README: all listed values are machine-learned estimates of what the stated method would give and should not be cited as calculations or measurements. Some random noise has been added.

Checked the ML-HSE06 hybrid DFT binding energy of the complex (positive means attraction) for neutral pair from neutral constituents for the complex formed by hydrogen replacing nitrogen and a titanium interstitial defect in h-boron nitride (P6$_{3}$/mmc) and got 3.73 eV.
With the ML-HSE06 hybrid DFT functional, the binding energy (positive if they attract) (between neutral defects) for Ag incorporated on the Si sublattice paired with Ru incorporated on the Si sublattice (Ag(Si)–Ru(Si)) in HfSiO4 (I4_1/amd) works out to 1.1 eV.
The short answer is that the ML-HSE06 hybrid DFT binding energy E_b (neutral pair from neutral constituents, > 0 is attractive) for the complex formed by an As-for-O substitution and a Co-for-Sr substitution (AsO–CoSr) in antiferrodistortive SrTiO₃ is 4.1 eV.
System: Zr in an interstitial position neighboring Cl in an interstitial position in anatase titanium dioxide (I4_1/amd, tetragonal); functional: ML-HSE06 hybrid DFT; E_bind (neutral defects, positive means attraction): 3.8 eV.
Note that the ML-HSE06 hybrid DFT pair binding energy for neutral defects (energy cost of separating the pair) for the Mn_Si–Cu_i complex in 4H-carborundum (No. 186) is 2.8 eV.
The binding energy (neutral pair relative to its separate neutral parts, positive if bound) for the first-neighbour pair formed by substitutional H on the S site and one C atom adsorbed on the sheet in 1L molybdenum disulfide, according to ML-HSE06 hybrid DFT, is 2.9 eV.
With ML-HSE06 hybrid DFT, the Eb for neutral pair from neutral constituents (energy cost of separating the pair) for Te on O's site next to interstitial Ti in cubic Y2O3 (Ia-3) is 0.8 eV.
Based on ML-HSE06 hybrid DFT, the E_bind (neutral defects, positive means attraction) for Ag on Ti's site next to interstitial C in rutile TiO2 (P42/mnm) is estimated at 3.2 eV.
In the ML-HSE06 hybrid DFT description of the complex formed by substitutional phosphorus on the arsenic site and substitutional indium on the aluminum site in B3 AlAs, the complex binding energy (neutral defects, isolated defects minus complex) is about 0.8 eV.
Here the pairing energy (positive if bound) for neutral defects for Zr at an interstitial site paired with an As-for-O substitution in rhombohedral AlLaO3 (R-3c) is given by ML-HSE06 hybrid DFT as about 5.5 eV.
The ML-HSE06 hybrid DFT value of the association energy for neutral pair from neutral constituents (positive = bound) for P at the O position adjacent to Co in an interstitial position in monoclinic ZrO2 (P2_1/c, #14) is 2.6 eV.
Note that the ML-HSE06 hybrid DFT pair binding energy (positive means attraction) for neutral pair from neutral constituents for the C_{O}-Wᵢ associate in orthorhombic disilicon dinitride oxide (Si₂N₂O) (Cmc2₁) is about 5.6 eV.
For the binding energy Eb (positive if bound) for neutral pair from neutral constituents for Si on O's site next to interstitial F in wurtzite ZnO (P63mc), the ML-HSE06 hybrid DFT value is about 2.6 eV.
Our ML-HSE06 hybrid DFT estimate of the binding energy (positive if they attract) (between neutral defects) for the P-Ag pair (P_Al–Ag_i) in alpha-Al2O3 is about 3.1 eV.
